Surrogate-model predictions

At the estimated HSE06 level, N substituting for O paired with the N interstitial at nearest-neighbour distance in monoclinic HfO2 shows a binding energy in the neutral charge state of 2.47 eV.
According to ML-estimated HSE06, interstitial Cr next to interstitial H in 3C-SiC (remark: shallow levels aren't counted) has a (+3/+2) level measured from the valence band maximum of 0.06 eV.
According to ML-HSE06, a nearest-neighbor pair of silicon in place of one aluminum atom and chlorine substituting for oxygen in θ-Al2O3 (remark: shallow levels aren't counted) has a +2/0 level, VBM-referenced of 5.07 eV.